Approximate values: calculated results with some random noise added.

The approximate r²SCAN (VASP, on a learned potential's structure, cutoff ev: 450, mesh ang: 32, semicore: True) energy of segregation per defect for the second variant of the (10-14) grain boundary in ruthenium with carbon occupying interstice 1 is about -1.5 eV.
At the approximate HSE06 hybrid DFT level, the binding energy of the complex (neutral defects, positive if bound) for a complex of H at an interstitial site and Ga-site C (H_i–C_Ga) in wurtzite gallium(III) nitride is 3.7 eV.
Within the approximate HSE06 hybrid DFT approximation, the binding energy of the complex (neutral defects, positive if bound) for interstitial H next to interstitial O in bixbyite In2O3 (Ia-3) takes the value about 0.19 eV.
The approximate r2SCAN meta-GGA metastable (4+/3+) transition level above the valence band for a complex of O-site C and Zr-site Al (C_O–Al_Zr) in monoclinic zirconium oxide (P21/c, no. 14) is 0.86 eV.
Density functional theory with approximate r2SCAN meta-GGA puts the 2D migration barrier in the (0 0 1) plane for migration of the Ni_Ta–V_Ta pair in WC-type tantalum mononitride at 2.6 eV.
Density functional theory with approximate r²SCAN+rVV10 with HSE06 band edges puts the electron Schottky barrier for Ga (010) on a SiO2 (0001) (quartz structure) substrate at about 2.64 eV.
What does approximate HSE06 with spin–orbit coupling give for the conduction band offset Ec(GaAs0.1875Sb0.8125) − Ec(Al0.875Ga0.125As0.0625Sb0.9375) of Al0.875Ga0.125As0.0625Sb0.9375/GaAs0.1875Sb0.8125 on InAs(001)? about -0.4 eV.
In this work, the energy of segregation per defect for a Σ11(113) GB in molybdenum with its expanded site and its compressed site both vacant at the approximate r2SCAN meta-GGA level is about -2.9 eV.
[approximate r2SCAN meta-GGA] The lowest calculated energy vs. the NN pair (charge +2, separation 4.41 Å) for a complex of Ge-site As and Ge-site As (As_Ge–As_Ge) in argutite (germanium oxide) is about 0.1 eV.
For the partition energy in Al0.25Ga0.75As relative to GaAs of Zn in place of Al or Ga at the interface of Al0.25Ga0.75As on GaAs(001) (1.56×10¹⁴ per cm²), approximate HSE06 hybrid DFT yields 0.00 eV.
If you need the electron Schottky barrier for the La2Sn5/Ge (110) contact (remark: this method failed its lab check), approximate r²SCAN with HSE06 band edges gives about 0.13 eV.
With the approximate HSE06 with spin–orbit coupling functional, the segregation energy ΔE_seg vs. bulk for wide model 1 of the a-Ti0.50Si0.50/Si interface with As_Si in plane 5 (site 8, 4 Si in the first shell) works out to -0.42 eV.
This section concerns C_i migration in rhombohedral lanthanum aluminum oxide (2- charge state), whose E_mig for 3D diffusion in approximate r2SCAN meta-GGA is 1.60 eV.
Approximate r2SCAN meta-GGA predicts the energy of the highest-lying transition state in which the impurity atom moves for Re migration by the vacancy mechanism in Pt (Fm-3m, fcc, on Pt's site, paired with a vacancy of Pt) to be 2.5 eV.
According to approximate r2SCAN meta-GGA, the binding energy of the complex (Zr_Ga^{+} + H_i^{+} -> (Zr_Ga–H_i)^{2+}, positive if bound) for a complex of H at an interstitial site and Ga-site Zr (H_i–Zr_Ga) in monoclinic gallia equals about -0.67 eV.
For Si_Al, Si_Ga or Si_In at the In0.5Al0.5P/In0.5Ga0.5P(001) interface (1.55×10¹⁴ cm⁻²), the approximate r2SCAN meta-GGA energy difference ΔE (In site in the bulk-like region of In0.5Ga0.5P minus main interfacial site) is about 0.01 eV.
With approximate r2SCAN meta-GGA, the substitutional impurity energy on the aluminum site in the second atomic plane of Al0.25Ga0.75As, referenced to the principal interface site for Al- or Ga-site Mg at the Al0.25Ga0.75As-on-GaAs(001) interface (1.56×10¹⁴ cm⁻²) is about 0.11 eV.
